Output of a DFT surrogate for materials that may not exist (not calculations).

compound, functional, remark, unrelaxed work of separation [J/m²]
Tc3Cu on amorphous SiO2, ML-r2SCAN, a learned potential made the glass, 0.95